| compound | space group | case | theory | remark | result |
|---|---|---|---|---|---|
| La2CuGaO6 | R-3 | (01-12) face | ML-r2SCAN | - | valence band maximum below the vacuum level 5.37 eV |
| amorphous Ta83Hf11Co6 oxide | - | - | ML-r2SCAN with HSE06's shift | a learned potential made the glass; this method failed a lab check | predicted Tauc gap 4.63 eV |
| V2Cr2Al | I4/mmm | - | ML-r2SCAN | - | formation enthalpy -0.10 eV/atom |
| Ta3Zn4In3Pt2 | P4/m | - | ML-r2SCAN | - | room-temperature resistivity 34.4 μΩ-cm |